Rough figures, taken from calculations and perturbed at random

approximate DFT-HSE06 predicts that As on N's site next to C on N's site in wurtzite GaN (space group P63mc) has a (+3/+2) CTL above the VBM of 0.35 eV.

approximate DFT-r2SCAN predicts that Co migration by the interstitial mechanism in Si (space group Fd-3m) (diamond-cubic, charge +1, unpaired electrons: 2) has a 3D migration barrier of 0.5 eV.

approximate DFT-HSE06 predicts that the vacancy-In pair (Va$_{\mathrm{O}}$–In$_{\mathrm{Sn}}$) in rutile tin(IV) oxide has a pair binding energy for (In$_{\mathrm{Sn}}$–Va$_{\mathrm{O}}$)$^{•}$ from In$_{\mathrm{Sn}}$′ + Va$_{\mathrm{O}}^{••}$ (positive = bound) of 1.31 eV.

approximate DFT-HSE06 predicts that the Sn-Li pair (Sn$_{\mathrm{Ga}}$–Li$_{\mathrm{Ga}}$) in β-gallium sesquioxide has a (+2/+1) CTL above the VBM of 1.14 eV.

approximate DFT-HSE06 predicts that a vacant C site (Va$_{\mathrm{C}}$) in 4H-carborundum (space group P6$_3$mc) has a donor ionization energy (+1/0) of 1.48 eV.

approximate DFT-r2SCAN predicts that vacancy-mediated Mn diffusion on the Ti sublattice in C54 titanium disilicide (space group Fddd) has a ΔE$_m$ ([0 1 1] direction) of 3.69 eV.

approximate DFT-HSE06 gives F on O's site next to Y on Hf's site in HfZrO4 (space group Pc) (an ordered alloy) a pair binding energy for (F$_{\mathrm{O}}$–Y$_{\mathrm{Hf}}$)$^{•}$ from F$_{\mathrm{O}}^{•}$ + Y$_{\mathrm{Hf}}^{×}$ (positive = bound) of -0.18 eV.

approximate DFT-r2SCAN predicts that Pd$_{\mathrm{i}}$ diffusion in polar orthorhombic hafnium(IV) oxide (space group Pca2$_1$) (doubly positive) has a ΔE$_m$ ([0 0 1] direction) of 1.76 eV.

approximate DFT-HSE06 gives C on Al's site next to a vacancy of Al in α-Al2O3 (space group R-3c) a (-1/-2) CTL above the VBM of 1.83 eV.

approximate DFT-HSE06 predicts that the O-Al pair (O$_{\mathrm{N}}$–Al$_{\mathrm{B}}$) in h-boron nitride (space group P6$_3$/mmc) has a (+1/0) CTL above the VBM of 4.18 eV.

approximate DFT-HSE06 predicts that the Sn-Li pair (Sn$_{\mathrm{Ga}}$–Li$_{\mathrm{Zn}}$) in indium gallium zinc oxide (space group P2/m) (an ordered alloy) has a pair binding energy for (Li$_{\mathrm{Zn}}$–Sn$_{\mathrm{Ga}}$)$^{•}$ from Li$_{\mathrm{Zn}}^{×}$ + Sn$_{\mathrm{Ga}}^{•}$ (positive = bound) of 0.62 eV.

approximate DFT-HSE06 gives B on Al's site next to a vacancy of N in wurtzite AlN (space group P63mc) (remark: B_Al–v_N(-3) can rearrange into a lower defect; B_Al–v_N can rearrange into a lower defect) a (-1/-3) CTL above the VBM of 5.9 eV.

approximate DFT-HSE06 gives N$_{\mathrm{i}}$ diffusion in zinc-blende aluminium arsenide (space group F$\bar{4}$3m) (net charge 0, unpaired electrons: 1) a 3D migration barrier of 2.08 eV.

approximate DFT-HSE06 gives the N–vacancy pair (Va$_{\mathrm{Ge}}$–N$_{\mathrm{Ge}}$) in diamond-cubic germanium a pair binding energy for (N$_{\mathrm{Ge}}$–Va$_{\mathrm{Ge}}$)′′ from N$_{\mathrm{Ge}}^{×}$ + Va$_{\mathrm{Ge}}$′′ (positive = bound) of 1.46 eV.

approximate DFT-HSE06 predicts that a vacancy of Sc next to interstitial H in cubic Sc2O3 (space group Ia-3) has a (-2/-4) CTL above the VBM of 5.21 eV.

approximate DFT-HSE06 gives the Te-N pair (Te$_{\mathrm{P}}$–N$_{\mathrm{P}}$) in zinc-blende gallium monophosphide (space group F$\bar{4}$3m) (remark: the host may rearrange around N_P–Te_P(-1)) a pair binding energy for (N$_{\mathrm{P}}$–Te$_{\mathrm{P}}$)′ from N$_{\mathrm{P}}^{×}$ + Te$_{\mathrm{P}}^{•}$ + 2 e⁻ (positive = bound) of 0.8 eV.